These calculated values have been blurred a little, so none is exact

cubic yttria, (Zr_{Y} + Zr_{Y}) complex
functional: approximate HSE06
association energy (neutral defects, energy released on pairing): 0.3 eV

m-hafnia, (N_{O} + Si_{Hf}) complex
functional: approximate HSE06
remark: the host may rearrange around N_O(+3)
association energy (N_{O}^{+3} + Si_{Hf}^{0} → (N_{O}–Si_{Hf})^{+3}, energy released on pairing): 3.02 eV

2H-WSe2 (P63/mmc), interstitial H next to interstitial H
functional: approximate HSE06
association energy (H_{i}^{0} + H_{i}^{0} → (H_{i}–H_{i})^{0}, energy released on pairing): 1.73 eV

HfZrO4 (Pc), Ta on Hf's site next to a vacancy of O, an ordered alloy
functional: approximate HSE06
remark: some electrons of Ta_Hf–v_O(-5) may be the host's own; Ta_Hf–v_O(-5) may not be converged; some electrons of Ta_Hf(-3) may be the host's own
association energy (Ta_{Hf}^{-3} + v_{O}^{-2} → (Ta_{Hf}–v_{O})^{-5}, energy released on pairing): 0.25 eV

antiferrodistortive STO, (Al_{Ti} + Nb_{Ti}) complex
functional: approximate HSE06
remark: sensitive to the host's soft mode; the perfect host can distort, which the reference lacks
association energy (Al_{Ti}^{-1} + Nb_{Ti}^{+1} → (Al_{Ti}–Nb_{Ti})^{0}, energy released on pairing): -0.22 eV

zinc blende ZnS, (Ag_{Zn} + Al_{Zn}) complex
functional: approximate HSE06
association energy (Ag_{Zn}^{-1} + Al_{Zn}^{+1} → (Ag_{Zn}–Al_{Zn})^{0}, energy released on pairing): 0.58 eV

cubic BAs (F-43m), C on As's site next to C on As's site
functional: approximate HSE06
association energy (C_{As}^{-1} + C_{As}^{-1} → (C_{As}–C_{As})^{-2}, energy released on pairing): -0.49 eV

bixbyite indium(III) oxide (No. 206), (Al_{In} + Zn_{In}) complex
functional: approximate HSE06
association energy (neutral defects, energy released on pairing): 0.51 eV

2H-molybdenum disulphide, (W_{Mo} + v_{Mo}) complex
functional: approximate HSE06
association energy (W_{Mo}^{0} + v_{Mo}^{-1} → (W_{Mo}–v_{Mo})^{-1}, energy released on pairing): -0.18 eV

diamond cubic Si (Fd-3m), Te on Si's site next to Zn on Si's site
functional: approximate HSE06
association energy (EF = Ev + Eg/2, energy released on pairing): 2.2 eV

α-Al2O3 (R-3c), vacancy of O next to a vacancy of O
functional: approximate HSE06
remark: v_O–v_O(-4) may not be converged; the host may rearrange around v_O–v_O(-4)
association energy (v_{O}^{-2} + v_{O}^{-2} → (v_{O}–v_{O})^{-4}, energy released on pairing): 1.07 eV

monoclinic zirconium dioxide, (Nb_{Zr} + O_{i}) complex
functional: approximate HSE06
association energy (EF = Ev + Eg/2, energy released on pairing): 0.61 eV

wurtzite GaN (P63mc), Al on Ga's site next to Ge on Ga's site
functional: approximate HSE06
association energy (EF = Ev + Eg/2, energy released on pairing): -0.23 eV

GaAs (gallium(III) arsenide), (Te_{As} + v_{As}) complex
functional: approximate HSE06
remark: the host may rearrange around Te_As–v_As(0); Te_As–v_As can rearrange into a lower defect; v_As can rearrange into a lower defect
association energy (neutral defects, energy released on pairing): 1.26 eV

4H-SiC (P63mc), C on Si's site next to interstitial C
functional: approximate HSE06
association energy (C_{Si}^{0} + C_{i}^{+2} → (C_{Si}–C_{i})^{+2}, energy released on pairing): 4.2 eV

InP (indium(III) phosphide), (P_{In} + Si_{In}) complex
functional: approximate HSE06
association energy (P_{In}^{+2} + Si_{In}^{+1} → (P_{In}–Si_{In})^{+3}, energy released on pairing): -0.86 eV